Task: estimate the ML-r2SCAN+rVV10 with HSE06 band edges result for the lanthanum(111)/lead fluoride (110) (fluorite type) interface.
Answer: Φ<sub>Bn</sub> 1.65 eV

Task: estimate the ML-r2SCAN+rVV10 result for a-SiSrON (25.4 at.% Si, 16.2 at.% Sr, 41.5 at.% O and 16.9 at.% N) (remark: a learned potential made the glass).
Answer: tensile modulus 83 GPa

Q: What does ML-r2SCAN+rVV10 give for amorphous silicon tantalum boron oxide (Ta/(Si+Ta+B) = 0.33, B/(Si+Ta+B) = 0.24) (remark: a learned potential made the glass)?
A: The per-atom formation energy is -2.87 eV/atom.

Q: What does ML-r2SCAN give for Ti2Ag2GaBi (space group I-42d)?
A: The hole eff. mass is 1.64 mₑ.

Task: estimate the ML-r2SCAN+rVV10 result for Y<sub>2</sub>MnBBi (space group Cmce).
Answer: formation energy per atom -0.62 eV/atom

Q: What does ML-r2SCAN+rVV10 give for the tungsten(100)–1L tungsten diselenide interface?
A: The work of separation without relaxation is 1.60 J m⁻².

Task: estimate the ML-r2SCAN result for Ni<sub>6</sub>Zr<sub>7</sub> (space group R-3m).
Answer: formation energy per atom -0.32 eV/atom

Q: What does ML-r2SCAN give for the (0 0 1) face of RuTeAs (space group Pbca)?
A: The E<sub>surf</sub> is 1.01 J m⁻².

Q: What does ML-r2SCAN with HSE06 band edges give for O on P's site in BeSnAsP (space group I212121) (in the growth that favours it most) (remark: further charges may be stable)?
A: The defect formation energy at mid-gap is 3.22 eV.

Task: estimate the ML-r2SCAN result for the (1 0 3) face of Ru<sub>3</sub>Zr<sub>10</sub>N<sub>6</sub> (space group I4/mmm).
Answer: E<sub>surf</sub> 2.13 J m⁻²

Q: What does ML-r2SCAN+D3 give for a-Te-Ge-Sb (38 at.% Ge and 7 at.% Sb, balance Te) (remark: a learned potential made the glass)?
A: The ΔE<sub>form</sub> is 0.04 eV/atom.

Task: estimate the ML model of the study of a defect (r2SCAN+rVV10, against HSE06's band edges, with one trapped carrier's self-interaction removed) result for Cl on Te's site in KSmTe2 (space group R-3m) (remark: further charges may be stable).
Answer: defect formation enthalpy at mid-gap E<sub>F</sub> under the growth conditions most favourable to the defect -0.11 eV

Task: estimate the ML-r2SCAN result for Zn<sub>5</sub>Pt<sub>5</sub>Y<sub>2</sub> (space group Pmmm).
Answer: predicted energy band gap 0.00 eV

Task: estimate the ML-r2SCAN result for a dilute Ti impurity in fcc Cu.
Answer: E<sub>sol</sub> relative to the pure solute element 0.26 eV

Q: What does ML-r2SCAN give for Au<sub>3</sub>Cu<sub>5</sub>MnPr<sub>2</sub>Se<sub>5</sub> (space group Pmmn)?
A: The intraband plasma energy at the r2SCAN level is 1.77 eV.

Q: What does ML-r2SCAN give for Zn2In2Cu2Ir3Rh3 (space group P63/mmc)?
A: The predicted energy band gap is 0.00 eV.